Estimated by a model fitted to DFT

L21 Co2FeAl (111)/tetragonal K2HgO2 (110) by estimated r2SCAN+rVV10 (remark: this method failed a lab check: work of separation) -> work of separation 1.66 J/m²
bcc Li (110)/zircon-type ZrSiO4 (110) by estimated r2SCAN+rVV10 (remark: this method failed a lab check: work of separation) -> work of separation 1.45 J/m²
cubic SiGe (110)/orthorhombic BaB2Se6 (001) by estimated r2SCAN+rVV10 -> work of separation 0.72 J/m²
Ag (001)–4H-structured SiC (11−20) interface by estimated r2SCAN+rVV10 (remark: this method failed its lab check) -> work of separation 1.89 J/m²
hexagonal Nb2AlC (10-10)/orthorhombic W2C (101) by estimated r2SCAN+rVV10 -> work of separation 4.19 J/m²
ZrSi2-type HfGe2 (010)/cubic HoTe (100) by estimated r2SCAN+rVV10 -> work of separation 1.59 J/m²
4H SiC (11-20)/α-Cr2O3 (01-12) by estimated r2SCAN+rVV10 -> work of separation 3.68 J/m²
R32 Ni3Se2(01-12) on Imma Zn2SnO4(001) [spinel (100)] by estimated r2SCAN+rVV10 (remark: this method failed a lab check: work of separation) -> work of separation 0.7 J/m²
cubic Fe3O4 (110)/hexagonal Hf2S (0001) by estimated r2SCAN+rVV10 -> work of separation 3.72 J/m²
tetragonal Nb5Se4 (110)/B20 PdGa (110) by estimated r2SCAN+rVV10 -> work of separation 1.34 J/m²
cubic Fe (100)/cubic RbGeI3 (100) by estimated r2SCAN+rVV10 (remark: this method failed a lab check: work of separation) -> work of separation 1.26 J/m²
rhombohedral HgIn (01-12)/trigonal ZrS2 (0001) by estimated r2SCAN+rVV10 (remark: this method failed a lab check: work of separation) -> work of separation 0.5 J/m²
tetragonal Ba2ZrO4 (001)/cubic BaS (100) by estimated r2SCAN+rVV10 -> work of separation 0.41 J/m²
La(111) on TiSi2(001) (C49 structure) by estimated r2SCAN+rVV10 (remark: this method has passed no lab check, and failed one on pairs that react) -> work of separation 2.61 J/m²
rhombohedral MgB9N (0001)/cubic Mg2Sn (111) by estimated r2SCAN+rVV10 -> work of separation 1.02 J/m²
cubic Ni3Ge (110)/cubic TiC (100) by estimated r2SCAN+rVV10 -> work of separation 3.39 J/m²